Please note that all values here are machine-learned estimates of the indicated method's results, not actual calculations or measurements. Some random noise has been added.

Based on ML-r2SCAN meta-GGA, the segregation energy (negative when the best interface site is more stable than a site inside the semiconductor) for an interstitial Ti atom at an interface site in the a-Hf2La2O7/Si(001) stack (remark: an idealized interface; a learned potential made the glass) is estimated at -1.5 eV.
Method: ML-r2SCAN meta-GGA; property: segregation energy (negative when the best interface site is more stable than a site inside the semiconductor); structure: a substitutional As atom placed at the HfOs (relaxed from COD 1523505)-on-Si(110) interface (remark: an idealized interface); value: about -1.0 eV.
What does ML-r2SCAN meta-GGA give for the segregation energy (dopant energy at the best interface site minus that inside the semiconductor) of Se at a site normally held by Si at the interface of SiGe(001) with an overlayer of V2Ga5 (relaxed from COD 9008112) (remark: an idealized interface)? -1.67 eV.
We consider substitutional As at the interface between Hf5Ge3 and SiGe(110) (remark: an idealized interface), for which the ML-r2SCAN meta-GGA solute segregation energy (energy with the dopant at its preferred interface site less that with it in the semiconductor) is -0.6 eV.
Using ML-r2SCAN meta-GGA, we find that the segregation energy (minimum dopant energy over interface sites minus its energy within the semiconductor) for the Ga (α-gallium)/Si(111) interface with substitutional Sb (remark: an idealized interface) is -1.00 eV.
With exchange and correlation described by ML-r2SCAN meta-GGA, the segregation energy (energy change on moving the dopant from inside the semiconductor to its most stable interface site) for an extra C atom between lattice sites at the Ge(001) face beneath a layer of Y (hcp) (remark: an idealized interface) is -3.1 eV.
When a substitutional Be atom sitting between the NiSi2 film and the Ge(001) surface (remark: an idealized interface) is treated with ML-r2SCAN meta-GGA, the dopant segregation energy (best interface site relative to the semiconductor interior, negative if the interface is preferred) is -1.43 eV.
At the ML-r2SCAN meta-GGA level, the interface segregation energy (referenced to the dopant inside the semiconductor, negative if the best interface site attracts it) for an interface between Hf2Cu (relaxed from COD 1524980) and SiGe(110) containing Se on the Si sublattice (remark: an idealized interface) is about -2.5 eV.
Evaluating the interfacial segregation energy (energy at the preferred interface site, taking the semiconductor interior as zero) for an extra N atom between lattice sites located at the Si(111)/ErS boundary (remark: an idealized interface) with ML-r2SCAN meta-GGA gives -2.0 eV.
Using ML-r2SCAN meta-GGA, we find that the segregation energy (energy change on moving the dopant from inside the semiconductor to its most stable interface site) for Se occupying one Si site at an interface site in the Ag3Sb (relaxed from COD 1510041)/Si(111) stack (remark: an idealized interface) is about -2.2 eV.
The short answer is that the ML-r2SCAN meta-GGA minimum segregation energy (interface minus semiconductor interior, at the most favourable site) for Sn occupying one Si site at the SiGe(110) face beneath a layer of SrSi (relaxed from COD 1538529) (remark: an idealized interface) is -0.9 eV.
ML-r2SCAN meta-GGA segregation energy (final minus initial energy as the dopant leaves the semiconductor interior for the best interface site) for a-Tm0.9Zn0.1O1.45 on Ge(001) with a single C atom replacing Ge at the interface (remark: an idealized interface; a learned potential made the glass): about -0.79 eV.
In the ML-r2SCAN meta-GGA description of Ni at an interstitial site at the interface of Si(110) with an overlayer of WN (remark: an idealized interface), the segregation energy (negative when the best interface site is more stable than a site inside the semiconductor) is about -0.79 eV.
This section concerns interstitial Li at an interface site in the Na (bcc)/Si(001) stack (remark: an idealized interface), whose segregation energy (final minus initial energy as the dopant leaves the semiconductor interior for the best interface site) in ML-r2SCAN meta-GGA is -0.47 eV.
Turning to one C atom in an interstitial position at the plane of contact between Ca and Si(001) (remark: an idealized interface), the ML-r2SCAN meta-GGA segregation energy (minimum dopant energy over interface sites minus its energy within the semiconductor) amounts to -2.7 eV.
The ML-r2SCAN meta-GGA functional places the solute segregation energy (energy with the dopant at its preferred interface site less that with it in the semiconductor) for an extra Na atom between lattice sites at an interface site in the Zr2Si (relaxed from COD 2310931)/Ge(001) stack (remark: an idealized interface) at -0.9 eV.
